The numbers that follow are not calculations or measurements: all are machine-learned estimates of what the specified method would give. Some random noise has been added.

For the Cl_i defect placed at the alpha-FeSi2 (tetragonal)-on-Si(001) interface (remark: an idealized interface), the estimated r2SCAN interfacial segregation energy is -3.3 eV.
Our estimated r2SCAN estimate of the interfacial dopant segregation energy for the NiAs2 (relaxed from COD 9012572)/Si(001) interface with an extra Co atom between lattice sites (remark: an idealized interface) is -1.1 eV.
Estimated r2SCAN dopant segregation energy (best interface site relative to the semiconductor interior, negative if the interface is preferred) for the Ga_Si substitutional defect at the junction of TiAl2 and Si(111) (remark: an idealized interface): about -1.6 eV.
In the estimated r2SCAN description of an interface between Li and SiGe(001) containing a single Te atom replacing Si (remark: an idealized interface), the solute segregation energy (energy with the dopant at its preferred interface site less that with it in the semiconductor) is about -2.39 eV.
As for Be occupying one Ge site sitting between the YPt3 film and the Ge(111) surface (remark: an idealized interface), the interface segregation energy (referenced to the dopant inside the semiconductor, negative if the best interface site attracts it) with estimated r2SCAN comes out at -0.4 eV.
